Surrogate-model predictions

With ML-HSE06, we obtain for Si_Hf-W_Hf in polar orthorhombic hafnium oxide (No. 29) a binding energy of the complex for Si_Hf⁺ + W_Hf²⁺ → (Si_Hf-W_Hf)³⁺ (isolated defects minus complex) of 0.35 eV.
With estimated HSE06, we obtain for P_Zn-Ta_Zn in zinc oxide a binding energy of the complex for Fermi energy at the valence band edge (isolated defects minus complex) of -3.83 eV.
With ML-estimated HSE06, we obtain for Be_Ga-W_Ga in monoclinic gallium oxide a binding energy of the complex for Be_Ga⁻ + W_Ga⁰ → (Be_Ga-W_Ga)⁻ (isolated defects minus complex) of 0.08 eV.
With estimated HSE06, we obtain for Na_Ga-Sc_Zn in IGZO (No. 10) (an ordered alloy) a binding energy of the complex for Na_Ga⁰ + Sc_Zn⁺ → (Na_Ga-Sc_Zn)⁺ (isolated defects minus complex) of 0.24 eV.
Calculations on Al on Ga's site next to interstitial O in wurtzite GaN (P63mc) with ML-HSE06 yield a binding energy of the complex for Fermi energy at the conduction band edge (isolated defects minus complex) of 0.28 eV.
Calculations on P_O-Te_O in baddeleyite (zirconia) with ML-HSE06 yield a binding energy of the complex for P_O⁵⁺ + Te_O⁰ → (P_O-Te_O)⁵⁺ (isolated defects minus complex) of 1.67 eV.
With estimated HSE06, we obtain for Sb on Ti's site next to a vacancy of Ti in tetragonal SrTiO3 (I4/mcm) a binding energy of the complex for neutral defects (isolated defects minus complex) of 2.06 eV.
With ML-predicted HSE06, we obtain for Pt_Si-Ni_i in silicon a binding energy of the complex for Pt_Si⁻ + Ni_i⁰ → (Pt_Si-Ni_i)⁻ (isolated defects minus complex) of 0.55 eV.